Estimates for ideal, clean interfaces

formula & theory & work of separation [J/m2] \\
\hline
Ag2ZnSnS4 (001)/Cu2CdSnS4 (001) interface & estimated r²SCAN+rVV10 & 0.98 \\